# Properties predicted by machine learning for known or invented materials (not calculations)

According to ML-hybrid DFT (HSE06), CaBeO2 (space group P3121) has a static dielectric constant of 10.8.
At the ML-r2SCANh level, Zn3Si4PbO13 (space group #127) shows a static dielectric constant of 7.7.
According to ML-r2SCAN and r2SCAN+rVV10, NdSm3Pt4O14 (space group #150) has a static dielectric constant of 15.5.
At the ML-r2SCAN+U and HSE06 level, FeBi(LaO3)2 (space group #148) shows a static dielectric constant of 49.5.
At the ML-hybrid DFT (HSE06) level, KFe2ScB2S6 (space group #147) shows a static dielectric constant of 9.6.
According to ML-r2SCAN and HSE06, Rb2Ti6O13 (space group C2/m) has a static dielectric constant of 29.8.
According to ML-r2SCAN+U and HSE06, CrV3(PO4)6 (space group #65) has a static dielectric constant of 14.9.
At the ML-r2SCAN and r2SCAN+rVV10 level, Fe6Si4SeS13 (space group #1) shows a static dielectric constant of 8.9.
According to ML-r2SCAN and r2SCAN+rVV10, RbSnTe3 (space group #2) has a static dielectric constant of 13.4.
According to ML-DFT (r2SCAN), AlNbO4 (aluminum niobate) (space group #18) has a static dielectric constant of 36.2.
According to ML-r2SCAN and HSE06, La2Cu3As2O11 (space group P-421m) has a static dielectric constant of 12.1.
At the ML-DFT (r2SCAN) level, Y2AlN3 (space group #15) shows a static dielectric constant of 28.7.
According to ML-r2SCAN+U and HSE06, SrFe4O7 (space group #176) has a static dielectric constant of 15.2.
At the ML-r2SCAN and r2SCAN+rVV10 level, CdBr2 (cadmium bromide) (space group #14) shows a static dielectric constant of 7.7.
According to ML-DFT (r2SCAN), RbC4O5 (space group P21/c) has a static dielectric constant of 5.14.
At the ML-r2SCAN and HSE06 level, EuGaTeO6 (space group #160) shows a static dielectric constant of 12.2.